Surrogate-model predictions

ML-estimated DFT-HSE06 predicts that a pair made of a Si substitutional on Al and a Fe substitutional on Al in 2H-AlN has a binding energy (isolated defects minus complex) for neutral defects of 2.9 eV.
ML-predicted DFT-HSE06 gives Al on Si's site next to N on C's site in 4H-SiC (space group P63mc) a binding energy (isolated defects minus complex) for Fermi level at the conduction band minimum of 0.96 eV.
ML-DFT-HSE06 gives a pair made of an I substitutional on N and a Hf substitutional on Si in β-Si3N4 (remark: shallow levels aren't counted) a charge-state transition level (−/0) referenced to the VBM of 4.7 eV.
ML-predicted DFT-HSE06 gives Vac(O)-mediated Te(O) diffusion in GeO2 (space group P42/mnm) (rutile, q=0) a migration barrier of 4.01 eV.
surrogate DFT-HSE06 gives La on B's site next to Si on B's site in h-BN (space group P63/mmc) (remark: shallow levels aren't counted) a charge-state transition level (0/+) under the CBM of 2.23 eV.
ML-estimated DFT-HSE06 gives Vac(Te)-mediated O(Te) diffusion in ZnTe (space group F-43m) (zinc-blende, q=+2) a migration barrier of 1.54 eV.
ML-estimated DFT-HSE06 gives a pair made of a Cu interstitial and a substitutional As dopant in c-Si a binding energy (isolated defects minus complex) for Fermi level at the conduction band minimum of 0.43 eV.
ML-estimated DFT-HSE06 gives a pair made of a Hf substitutional on Al and a Ca substitutional on Al in rhombohedral LaAlO3 a binding energy (isolated defects minus complex) for neutral defects of 5 eV.
estimated DFT-HSE06 gives a pair made of a Re substitutional on Zr and a Ni substitutional on Zr in zircon (ZrSiO4) a binding energy (isolated defects minus complex) for Ni(Zr)′′ + Re(Zr)′ ⇌ (Ni(Zr)-Re(Zr))′′′ of -0.27 eV.
ML-DFT-HSE06 predicts that a pair made of a Cl interstitial and a substitutional O dopant in C (space group Fd-3m) has a binding energy (isolated defects minus complex) for O(C)′ + Cl(i)^{×} ⇌ (O(C)-Cl(i))′ of 5.29 eV.
ML-predicted DFT-HSE06 predicts that a pair made of a C interstitial and a Ba substitutional on Sc in cubic Sc2O3 (remark: shallow levels aren't counted) has a charge-state transition level (+/3+) referenced to the VBM of 2.7 eV.
surrogate DFT-HSE06 gives a pair made of a Zn substitutional on Ga and a Mg substitutional on Ga in CuAu-I ordered In0.5Ga0.5As (ordered alloy phase) a binding energy (isolated defects minus complex) for Fermi level at the valence band maximum of -0.06 eV.
surrogate DFT-r2SCAN gives Sb migration by the interstitial mechanism in YOF (space group R-3m) (rhombohedral, charge +5) a migration barrier of 2.99 eV.
estimated DFT-HSE06 gives a pair made of a Cr interstitial and a S substitutional on N in hexagonal GaN (remark: shallow levels aren't counted) a charge-state transition level (+/2+) referenced to the VBM of 2.04 eV.
ML-DFT-HSE06 gives Ag on Hf's site next to Sn on Hf's site in monoclinic HfO2 (space group P21/c) a binding energy (isolated defects minus complex) for Ag(Hf)^{•} + Sn(Hf)^{×} ⇌ (Ag(Hf)-Sn(Hf))^{•} of 0.15 eV.
estimated DFT-HSE06 predicts that In on Al's site next to Ta on Al's site in θ-Al2O3 (space group C2/m) has a binding energy (isolated defects minus complex) for In(Al)^{×} + Ta(Al)′′ ⇌ (In(Al)-Ta(Al))′′ of 0.48 eV.
ML-DFT-HSE06 gives a pair made of a Mn substitutional on La and a Ga substitutional on La in hexagonal La2O3 (space group P-3m1) (remark: shallow levels aren't counted) a charge-state transition level (5−/4−) referenced to the VBM of 5.29 eV.
ML-estimated DFT-HSE06 gives C on Ga's site next to interstitial Cr in zinc-blende GaAs (space group F-43m) a binding energy (isolated defects minus complex) for C(Ga)^{•} + Cr(i)^{×} ⇌ (C(Ga)-Cr(i))^{•} of 0.78 eV.
estimated DFT-HSE06 predicts that Zr migration by the interstitial mechanism in CaF2 (space group Fm-3m) (fluorite-type, charge +2) has a migration barrier of 1.87 eV.
ML-DFT-HSE06 predicts that a pair made of a Sc substitutional on Si and a Mg substitutional on Si in alpha-quartz SiO2 (remark: shallow levels aren't counted) has a charge-state transition level (2−/−) referenced to the VBM of 4.02 eV.
surrogate DFT-HSE06 predicts that a pair made of a Re substitutional on Hf and a Ga substitutional on Zr in ordered Hf0.5Zr0.5O2 (space group Pc) (ordered alloy phase) (remark: shallow levels aren't counted) has a charge-state transition level (0/+) referenced to the VBM of 2.9 eV.
ML-estimated DFT-HSE06 gives a pair made of a N interstitial and an Y substitutional on Ga in monoclinic Ga2O3 a binding energy (isolated defects minus complex) for Fermi level at the host's own trapped hole's level of -0.03 eV.
ML-estimated DFT-HSE06 predicts that Li on Cu's site next to interstitial Ni in Cu2O (space group Pn-3m) (remark: shallow levels aren't counted) has a charge-state transition level (0/+) referenced to the VBM of 0.93 eV.
estimated DFT-HSE06 predicts that a pair made of an O vacancy defect and a Nb substitutional on Si in HfSiO4 (space group I41/amd) has a binding energy (isolated defects minus complex) for Nb(Si)′ + Vac(O)^{×} ⇌ (Nb(Si)-Vac(O))′ of 1.96 eV.